Neural-network predictions for possibly hypothetical materials (not first-principles results)

crystal & space group & theory & refractive index perpendicular to the c axis at 589 nm \\
\hline
FeSb3(TaO4)6 & R3 & ML-r2SCAN+U shifted to the HSE06 gap & 2.01 \\